Machine-learning estimates for materials that may not exist

crystal & space group & method & total infrared absorption intensity [km/mol] \\
\hline
SrCaTa2O7 & Immm & ML-DFT-r2SCAN & 15955 \\
Ca2 Cl1 O4 V1 & Pbcm & ML-r²SCAN+U and HSE06 & 4916 \\
Na1 P2 S7 V1 & C2 & ML-r²SCAN and HSE06 & 4639 \\
Sr2SeO4 & P21/c & ML-DFT-r2SCAN & 3198 \\
Mo1 S6 Se2 W3 & P-6m2 & ML-r²SCAN+rVV10 and r²SCAN & 100 \\
As2 B1 K3 & C2/c & ML-r²SCAN+rVV10 and r²SCAN & 1771 \\
Br1 Gd1 S1 & R-3m & ML-r²SCAN+rVV10 and r²SCAN & 763 \\
Cd1 O8 Ra3 Si2 & P-3m1 & ML-r²SCAN and HSE06 & 9278 \\
Ca2GaTaO6 & C2/m & ML-DFT-r2SCAN & 10720 \\
As2 Ni1 O8 Sr1 Zn1 & P-1 & ML-r²SCAN+U and HSE06 & 6555 \\
NaYInAgTe2Se2 & Cc & ML-r²SCAN+rVV10 and r²SCAN & 1509 \\
BaCu2SiS4 & I-42m & ML-DFT-r2SCAN & 2592 \\
Cd6Rb2O7 & C2/m & ML-DFT-r2SCAN & 8163 \\
Nd2 O13 P4 & C222_1 & ML-DFT-r2SCAN & 15814 \\
B3 Ca1 H12 K1 & Pna2_1 & ML-DFT-r2SCAN & 5988 \\
Rb1 Se4 Y1 & P2_13 & ML-r²SCAN+rVV10 and r²SCAN & 625 \\